Within ML-r2SCAN+rVV10, orthorhombic Ga$_2$GeBiTeS$_3$ (Cmcm) is found to have an ω$_p$ of 2.80 eV.
triclinic CsTi$_2$Ge$_2$H$_3$N$_2$O$_7$ (P-1) was studied in ML-HSE06, where its predicted band gap equals 4.51 eV.
Within an ML model of the study of a defect (r2SCAN, against HSE06's band edges), strontium in an interstitial position (Sr$_{\mathrm{i}}$) in orthorhombic Zn$_2$SnO$_4$ (Imma) (remark: further charges may be stable) is found to have a defect formation energy at mid-gap under the most favorable growth conditions of 2.03 eV.
The (0001) surface plane of hexagonal YFe$_6$Si$_6$ (P6/mmm) was studied in ML-r2SCAN, where its γ$_{surf}$ equals 1.93 J/m².